Approximate values from a learned model for real and hypothetical materials

With ML-DFT-r2SCAN, we obtain for the (10-12) surface plane of Mn3Ru (P-6m2, hexagonal) a surface energy of 1.98 J/m2.
With ML-DFT-r2SCAN, we obtain for the (115) surface plane of Mg2Zn3Ga4 (Fmmm, orthorhombic) a surface energy of 0.63 J/m2.
With ML-DFT-r2SCAN, we obtain for the (20-1) surface plane of Sr3Pd4Ga7 (C2/m, monoclinic) a surface energy of 0.85 J/m2.
Calculations on the (110) surface of ZrSe4 (P4/mcc) with ML-DFT-r2SCAN yield a surface energy of 0.17 J/m2.